According to ML-r²SCAN, SrY10ZrRh12 (Immm) has an interband ε2 (2 eV) of 9.2.
At the ML-r²SCAN level, Ba1 Ge2 Mg1 Pt1 (I-4m2) shows a reflectance (550 nm) of 46.1 %.
At the ML-r2SCAN+rVV10 level, BaAsF (Cmcm) shows a vibrational free energy (298 K) of -34 meV/atom.
At the ML-r²SCAN level, Ni1 Pd3 (Ibam) shows a magnetic moment of 0.502 μB per atom.
According to ML-r²SCAN, Ni9 Si2 Ti1 (P4/mmm) has an interband ε2 (0.5 eV) of 24.7.
At the ML-r²SCAN level, Ag6 Au4 Ba9 Mg2 Y1 (P4/mmm) shows a colour CIELAB (L*) of 73.8.
At the ML-r2SCAN with HSE06 band edges level, a Pm substitutional on Ca in Ca1 O6 Si1 Te1 (P312) (growth conditions most conducive to defect formation) (remark: further charges may be stable) shows a formation energy with Fermi level at valence band top (charge 0) of 1.89 eV.
According to ML-r²SCAN, Ta5Fe4Pd (P4/mmm) has a permittivity at 633 nm (ε2) of 23.0.
At the ML-r2SCAN+U level, F6 Mn1 Pb1 V1 (P-31c) shows an elastic constant (C13) of 58 GPa.
According to ML-r2SCAN+rVV10, Ba(110) on NaF(110) (rock salt structure) has a spacing of 2.47 Å.
At the ML-r2SCAN+U level, Fe1 Mg2 O6 Pd1 (R3) (T = 300 K) shows a median free path (heat carriers) of 52 nm.
At the ML-HSE level, Al4 As4 Ge1 Sn1 (R3m) shows a magnetic moment of 0.000 μB per atom.
According to ML-r2SCAN+rVV10, Ge1 Sc1 Te5 Ti1 Y1 (R3m) has an elastic constant (C13) of 24 GPa.
At the ML-r²SCAN level, Nb6 Ru1 Zn1 (P4/mmm) shows an interband ε2 (1.5 eV) of 48.6.
According to ML-r2SCAN+U, Nb2CdNi5O11 (Pmm2) (at 300 K) has a median free path (heat carriers) of 41 nm.
According to ML-r²SCAN, Eu6 O12 W1 (R-3) has an electron mass (in the ab plane) of 19.1 m_e.
According to ML-r²SCAN, a (001) slab of Li4 N6 Si2 Zn3 (C2/m) has a tensile surface stress averaged over directions of 1.07 N/m.
At the ML-r2SCAN+SOC level, Bi2 Br2 S1 Te1 (P3m1) shows a r2SCAN gap with the coupling of 0.45 eV.
At the ML-r²SCAN level, Ca2Zn4GaSi3 (P-4m2) shows an interband ε2 (0.5 eV) of 22.3.
According to ML-r2SCAN+rVV10, P1 Rh2 Zr2 (R-3m) has a reflectance (450 nm) of 49.5 %.
According to ML-r2SCAN+rVV10, Pd1 Ru5 Sc12 (P31) has a highest plasma frequency of 1.58 eV.
At the ML-r2SCAN+rVV10 level, Re3 Se2 Te4 (P3m1) shows an electron mass (in the ab plane) of 0.50 m_e.
According to ML-r²SCAN, Sc2MgHf (Pmm2) has a lowest plasma frequency of 1.54 eV.
According to ML-r2SCAN+rVV10, F6 Rb1 Sb1 Sn1 (P3) has an electron density of states mass of 1.99 m_e.
According to ML-HSE, Ag3 S2 Se2 Ta1 (Cmm2) has an electronic polarisability of 29.7 Å³ per formula unit.
According to ML-r2SCAN+rVV10, a film of Bi2O2Se(112) on ZnSnAs2(101) has an interface dipole of -0.60 eV.
According to ML-r²SCAN, Ba5Ti2Si3Te5O30 (P-31c) has a widest phonon gap of 39 cm-1.
At the ML-r2SCAN+rVV10 level, Bi1 Cu1 La2 Te5 (Cmc21) shows a mean sound speed of 2.12 km/s.
At the ML-r2SCAN shifted to the HSE06 gap level, CaMgSi (Pnma) shows a refractive index at 589 nm (along c) of 5.16.
At the ML-r2SCAN+rVV10 with HSE06 band edges level, a Zr substitutional on Ga in As3 Ga2 In1 (Cc) (growth conditions most conducive to defect formation) (remark: further charges may be stable) shows a formation energy with Fermi level at valence band top (charge 0) of 2.34 eV.
At the ML-r²SCAN level, Ag3 O4 Sb1 (P-43m) shows a largest clamped film e31f of 0.70 C/m².
At the ML-r²SCAN level, Gd2 Ir3 Si1 (R-3m) shows a resistivity times mean free path along worst axis of 19.7 ×10⁻¹⁶ Ω m².